ML estimates for real and hypothetical materials (not calculations).

Within ML-r2SCAN+rVV10, CuGa2(211) [I4/mcm]/La10Si8O3(10-10) (remark: this method failed a lab check) is found to have a work per unit area to separate the interface into two free surfaces of 2.02 J/m^2.
CaCd2As2(0001)/MnSb(10-10) was studied in ML-r2SCAN+rVV10 (remark: this method failed a lab check), where its work per unit area to separate the interface into two free surfaces equals 0.77 J/m^2.
Within ML-r2SCAN+rVV10, Fm-3m Cs2PbCl6(111) on F-43m ZnS(110) (remark: this method failed a lab check) is found to have a work per unit area to separate the interface into two free surfaces of 0.32 J/m^2.
c-BN(100)/Ba4As2O(001) was studied in ML-r2SCAN+rVV10 (remark: this method failed a lab check), where its work per unit area to separate the interface into two free surfaces equals 1.22 J/m^2.